Estimates, from a fitted model

compound | ML-estimated characteristic Debye temperature [kelvin]
La0.098Pr0.882Sb0.81Te1.21: 218
LaPt0.4Si1.6: 346
AlInAs2: 301
Fe0.32Pd0.68: 317
F2: 157
Sc4SiS3: 485
SmPPt3: 217
Sr4Ge20Au3: 237
Ca2CuTe0.85W0.15O6: 470
Pd0.42Al0.58: 416
EuNi4Ga (No. 191): 305
Pr2Ge2O7: 423
CsS2: 132
Ni0.95Ca0.05S: 390
AgGe (No. 62): 233
Ba0.42Ni4Sb8.8Sn3.2: 259
Hf0.13Ta0.87B: 565
SmCrO: 373
Mo0.73Re0.27: 408
Sn0.85Pb0.15: 169
Ca5Mn4Sb2P4: 311
W0.8Mo0.2O3: 377
Mg3MnPd2: 306
Nb0.9Rh0.1: 296
Pt0.86Au0.14: 231
LaGa2Sb3: 243
LuGa5S: 278
Ta0.71V0.29: 256
ZrP3: 465
FePt5As: 239
CaCu2SnS2Se2: 234
ZrAsPd2: 218